Estimated by a model fitted to DFT

| Crystal | Space group | System | Theory | Remark | Result |
|---|---|---|---|---|---|
| zinc-blende CdTe | F-43m | complex of a single Br atom replacing Te and S at a site normally held by Te at nearest-neighbour separation | surrogate HSE06 | - | binding energy of the +1 complex 0.09 eV |
| zinc-blende AlAs | - | P_As-V_As pair with charge +1 | ML-estimated r2SCAN | - | diffusion barrier 2.5 eV |
| zinc-blende InP | - | interstitial Co next to interstitial P | ML-predicted HSE06 | - | binding energy (positive if they attract) (Co_i(+1) + P_i(0) → Co_i–P_i(+1)) 0.64 eV |
| zircon, ZrSiO4 | - | N substituting for O paired with the Sr-on-Zr substitution at nearest-neighbour distance | ML-HSE06 | shallow levels aren't counted | ε(+4/+3) above the valence band maximum 0.35 eV |
| HfSiO4 | I41/amd | gallium in place of one silicon atom beside a B_Si substitution | ML-HSE06 | - | energy released by the reaction B_Si(+1) + Ga_Si(0) → B_Si–Ga_Si(+1) 0.84 eV |
| 4H-SiC | - | first-neighbour pair formed by a single O interstitial and substitutional Al on the C site | surrogate HSE06 | - | binding energy (positive if they attract) (Fermi level at mid-gap) 1.1 eV |
| tetragonal SrTiO3 | - | complex of gallium on the strontium site and silicon at a strontium site | ML-predicted HSE06 | shallow levels aren't counted | (+3/+1) level measured from the valence band maximum 3.01 eV |
| Si2N2O | Cmc21 | Al on the Si sublattice immediately neighbouring the Zn-on-Si substitution | ML-HSE06 | shallow levels aren't counted | location of ε(-1/-2) above the valence band edge 1.85 eV |
| zinc-blende GaAs | - | one La atom in place of a host Ga atom next to an interstitial C atom | ML-estimated HSE06 | shallow levels aren't counted | thermodynamic +2/+1 level above the valence band 0.07 eV |
| zinc-blende BAs | - | N on As's site next to interstitial H | ML-HSE06 | - | reaction energy gain for N_As(0) + H_i(+1) → N_As–H_i(+1) 1.64 eV |
| bromellite (BeO) | - | Na interstitial beside Ca in place of one Be atom | ML-HSE06 | shallow levels aren't counted | E(+1/-1) − E_VBM 7.89 eV |
| zinc-blende ZnTe | - | 0 state of O_Te bound to a nearest-neighbour Te vacancy | ML-r2SCAN | - | rate-limiting migration barrier 2 eV |
| FOY | R-3m | vanadium hopping between interstitial positions, rhombohedral, +2 charge state | estimated DFT (r2SCAN) | - | migration barrier 1.58 eV |
| C | Fd-3m | Ba on C's site next to Se on C's site | ML-HSE06 | shallow levels aren't counted | transition level above valence band (-1/-2) 5.17 eV |
| diamond-cubic Ge | - | Te_Ge substitution beside a Si atom occupying a Ge site | ML-HSE06 | - | E_B (neutral) -0.08 eV |
| h-BN | P63/mmc | Si_B substitution paired with a Na_i interstitial | ML-estimated HSE06 | shallow levels aren't counted | +1/0 thermodynamic level (from VBM) 2.59 eV |
| bixbyite Sc2O3 | - | F_O-N_O pair | surrogate HSE06 | - | neutral-state association energy 3.47 eV |
| A-La2O3 | - | interstitial Fe and one B atom in place of a host La atom side by side | estimated HSE06 | - | defect-pair binding energy for B_La(+1) + Fe_i(+4) → B_La–Fe_i(+5) 0.78 eV |
| β-Si3N4 | P63/m | Be_Si-Hf_Si complex | ML-estimated HSE06 | - | binding energy for Be_Si(-1) + Hf_Si(0) → Be_Si–Hf_Si(-1) 0.42 eV |
| monoclinic HfO2 | - | F on O's site next to La on Hf's site | ML-estimated HSE06 | - | E_B (neutral) 5.35 eV |
| anatase TiO2 | I41/amd | substitutional B on the Ti sublattice next to Y at a Ti site | ML-predicted HSE06 | - | binding energy (positive if they attract) (B_Ti(-1) + Y_Ti(0) → B_Ti–Y_Ti(-1)) 0.8 eV |
| wurtzite AlN | P63mc | Mg_Al-Na_i complex | ML-estimated HSE06 | shallow levels aren't counted | transition level above valence band (+1/0) 0.2 eV |
| wurtzite GaN | - | Sr-on-Ga substitution and the C_N substitutional defect on neighbouring sites | ML-predicted HSE06 | shallow levels aren't counted | (-1/-2) level measured from the valence band maximum 2.38 eV |
| SnO2 | - | substitutional W on the Sn sublattice diffusing with a Sn vacancy in charge state -4, rutile | estimated HSE06 | - | energy barrier for diffusion (excluding formation) 3.66 eV |
| HfZrO4 | Pc | Ti-on-Zr substitution and Fe on the Zr sublattice side by side, an ordered alloy | ML-estimated HSE06 | - | charge-conserving binding energy for Fe_Zr(-2) + Ti_Zr(-1) → Fe_Zr–Ti_Zr(-3) -0.16 eV |
| silicon | - | substitutional Au on the Si site directly beside interstitial Ni | surrogate HSE06 | - | binding energy of the neutral pair 0.64 eV |
| zinc-blende ZnSe | - | Be on the Zn site next to Hf replacing a Zn atom | surrogate HSE06 | shallow levels aren't counted | position of the +2/+1 level above the VBM 1.97 eV |
| monoclinic ZrO2 | P21/c | F on the O sublattice immediately neighbouring Na substituting for Zr | estimated HSE06 | - | binding energy (Fermi level at the conduction band's bottom) 1.09 eV |
| sapphire (Al2O3) | - | Be atom occupying an Al lattice site adjacent to vanadium at an interstitial site | surrogate HSE06 | shallow levels aren't counted | trap level E_t − E_v (1+/0) 4.74 eV |
| bixbyite In2O3 | - | interstitially diffusing Ta carrying total charge +2 | estimated r2SCAN | - | migration enthalpy 1.73 eV |
| monoclinic Ga2O3 | - | nearest-neighbor pair of molybdenum at a gallium site and substitutional iron on the gallium sublattice | ML-predicted HSE06 | - | binding energy (positive if they attract) (Fe_Ga(0) + Mo_Ga(+1) → Fe_Ga–Mo_Ga(+1)) 0.01 eV |
| InGaZnO4 | P2/m | first-neighbour pair formed by substitutional Si on the Ga site and P at a site normally held by Zn, an ordered alloy | ML-HSE06 | shallow levels aren't counted | +4/+2 transition level relative to the CBM (downward) 0.96 eV |